Properties predicted by machine learning for possibly hypothetical materials:

- hexagonal PdGdAs (P-62m): ML-r2SCAN bare plasma frequency ω_pl 1.06 eV
- tetragonal Ru4Al8Th3Sr3 (P4mm): ML-r2SCAN bare plasma frequency ω_pl 2.46 eV
- Sc4MgAg5 (P4/mmm): ML-r2SCAN bare plasma frequency ω_pl 4.84 eV
- TiAu3Al (R3m): ML-r2SCAN bare plasma frequency ω_pl 3.39 eV